Output of a DFT surrogate for known or invented materials.

1. Hg in Ni at 500 K: ML-r²SCAN free energy change per solute atom on segregation from the bulk to grain boundaries -0.81 eV
2. YRhZn₄ in No. 216: ML-r²SCAN static ε_r 43.3
3. SmRh(110)/CsS(011) interface: ML-r2SCAN+rVV10 (remark: this method failed a lab check) work of separation W_sep 1.11 J m⁻²
4. Si₁₋ₓGeₓ (x = 0.90625)/Si₁₋ₓGeₓ (x = 0.0625) heterojunction, coherently strained to (001)-oriented Si₀.₄₀₆₂₅Ge₀.₅₉₃₇₅: ML-HSE06 + SOC (remark: this method failed a lab check) ΔE_c (Si₀.₉₃₇₅Ge₀.₀₆₂₅ relative to Si₀.₀₉₃₇₅Ge₀.₉₀₆₂₅) -0.66 eV
5. amorphous Si83P17 oxynitride with 65% N: ML-r2SCAN+rVV10 (remark: a learned potential made the glass) Young's modulus of elasticity 188 GPa
6. CaPtO₃(110) covered by ScAlN₂(110) [wurtzite (10-10)]: ML-r2SCAN+rVV10 with HSE06 band edges ΔE_v (ScAlN₂ relative to CaPtO₃) 0.08 eV
7. GdCr2SbO6 in Pc, Gd and Cr on each other's sites, charge: 0: ML-r²SCAN E_f (close antisite pair) 2.67 eV
8. (101̄1) GeSb₄Se₇ surface in No. 164: ML-r2SCAN+D4 surface energy per unit area 0.31 J m⁻²
9. Nb₂VO₅ in No. 14: ML-r²SCAN shear elastic modulus 83 GPa
10. Cu in Fm-3m, dilute Mo solute: ML-r²SCAN dissolution energy from the elemental solute 2.04 eV
11. GaCrF₆ in No. 148: ML-HSE clamped-ion dielectric permittivity ε(∞) 2.37
12. Ca₄Al₃Rh₃NCl₂₃ in No. 14: ML-HSE06 with spin-orbit coupling estimated band-gap energy 3.11 eV